Surrogate-model predictions

formula & theory & remark & result \\
\hline
cubic Au(111) on a rhombohedral MnTiO$_3$(0001) substrate & surrogate r2SCAN+rVV10 & this method failed a lab check: work of separation & work of separation per unit area 1 J/m² \\
hexagonal CuS(0001) on a GaSe(0001) [P$\bar{6}$m2] substrate & surrogate r2SCAN+rVV10 & this method failed a lab check: work of separation & work of separation per unit area 0.7 J/m² \\
tetragonal BaHfN$_2$(001) on a cubic Li$_2$Se(110) substrate & surrogate r2SCAN+rVV10 & - & work of separation per unit area 0.7 J/m² \\
cubic ScPt$_3$(111) on an orthorhombic InGaN$_2$(010) [wurtzite (10-10)] substrate & surrogate r2SCAN+rVV10 & this method failed a lab check: work of separation & work of separation per unit area 2.6 J/m² \\
cubic V$_3$Si(110) on a rhombohedral Y$_2$C(0001) substrate & surrogate r2SCAN+rVV10 & - & work of separation per unit area 2.7 J/m² \\
tetragonal Co$_2$B(211) on a tetragonal TaO$_2$(110) substrate & surrogate r2SCAN+rVV10 & - & work of separation per unit area 2 J/m² \\
tetragonal PdHg(101) on a cubic YAg(110) substrate & surrogate r2SCAN+rVV10 & - & work of separation per unit area 2.5 J/m² \\
P63/m Nb3Te4(10-10) on Pm-3m LaCd(100) & surrogate r2SCAN+rVV10 & - & work of separation per unit area 1.6 J/m² \\
Li(110)/YAlO$_3$(001) interface & surrogate r2SCAN+rVV10 & this method failed a lab check: a work of adhesion's change between two substrates & interface separation energy 1.3 J/m² \\
hexagonal Nb$_2$AlC(10$\bar{1}$0) on a tetragonal MoSi$_2$(001) substrate & surrogate r2SCAN+rVV10 & - & work of separation per unit area 2.4 J/m² \\
hexagonal NiSb(10$\bar{1}$1) on a cubic MgAg(110) substrate & surrogate r2SCAN+rVV10 & - & work of separation per unit area 2 J/m² \\
cubic Pd$_3$Sn(110) on a cubic La$_2$O$_3$(110) substrate & surrogate r2SCAN+rVV10 & this method failed a lab check: work of separation & work of separation per unit area 1.6 J/m² \\
hexagonal LiPd(10$\bar{1}$0) on a cubic PbS(110) substrate & surrogate r2SCAN+rVV10 & this method failed a lab check: work of separation & work of separation per unit area 1.7 J/m² \\
hexagonal RhTe(10$\bar{1}$0) on a tetragonal BaTiO$_3$(100) substrate & surrogate r2SCAN+rVV10 & this method failed a lab check: work of separation & work of separation per unit area 0.5 J/m² \\
tetragonal ZrAl$_3$(001) on a tetragonal NbAs(001) substrate & surrogate r2SCAN+rVV10 & - & work of separation per unit area 3.9 J/m² \\
cubic LaH$_2$(111) on an orthorhombic MoP$_2$(111) substrate & surrogate r2SCAN+rVV10 & - & work of separation per unit area 2.2 J/m² \\
cubic ScSb(100) on a cubic V$_3$Si(100) substrate & surrogate r2SCAN+rVV10 & - & work of separation per unit area 2.1 J/m² \\
orthorhombic SrZrO$_3$(010) on a cubic LaP(100) substrate & surrogate r2SCAN+rVV10 & - & work of separation per unit area 1.9 J/m² \\
cubic SrTl(110) on an orthorhombic CrB$_4$(100) substrate & surrogate r2SCAN+rVV10 & - & work of separation per unit area 2.3 J/m² \\
P63/mmc Er(10-10) on Pnma SrNbO3(010) & surrogate r2SCAN+rVV10 & - & work of separation per unit area 2.8 J/m² \\
orthorhombic Zr$_3$AlN(010) on a cubic Pt(110) substrate & surrogate r2SCAN+rVV10 & - & work of separation per unit area 6.1 J/m² \\
cubic MgCu$_2$(111) on a cubic Ir(111) substrate & surrogate r2SCAN+rVV10 & - & work of separation per unit area 4.1 J/m² \\
cubic K(100) on a tetragonal TiAlN$_2$(001) [rock salt (100)] substrate & surrogate r2SCAN+rVV10 & - & work of separation per unit area 0.4 J/m² \\
rhombohedral Bi(01$\bar{1}$5) on a trigonal SiO$_2$(01$\bar{1}$1) substrate & surrogate r2SCAN+rVV10 & this method failed a lab check: work of separation & work of separation per unit area 0.4 J/m² \\
I4/mcm CoSn2(101) on I4/mcm CsN3(100) & surrogate r2SCAN+rVV10 & this method failed a lab check: work of separation & work of separation per unit area 0.3 J/m² \\
TiN(001) on IrO2(110) (rutile structure) & surrogate r2SCAN+rVV10 & this method has passed no lab check, and failed one on pairs that react & interface separation energy 3.1 J/m² \\
tetragonal YSi$_2$(103) on a cubic Fe(110) substrate & surrogate r2SCAN+rVV10 & - & work of separation per unit area 3.5 J/m² \\
monoclinic Pd$_5$B$_2$(100) on a tetragonal Hf$_3$Ge(110) substrate & surrogate r2SCAN+rVV10 & - & work of separation per unit area 4.6 J/m² \\
hexagonal CdSe(10$\bar{1}$0) on a cubic LiI(100) substrate & surrogate r2SCAN+rVV10 & - & work of separation per unit area 0.3 J/m² \\
cubic LaPd$_3$(110) on a tetragonal W$_5$Si$_3$(110) substrate & surrogate r2SCAN+rVV10 & - & work of separation per unit area 3.6 J/m² \\
tetragonal PbTiO$_3$(100) on a tetragonal CuPN$_2$(101) substrate & surrogate r2SCAN+rVV10 & - & work of separation per unit area 1.5 J/m² \\
P4/mmm Ba2Nb5O9(001) on Fm-3m ErAs(100) & surrogate r2SCAN+rVV10 & - & work of separation per unit area 1.8 J/m² \\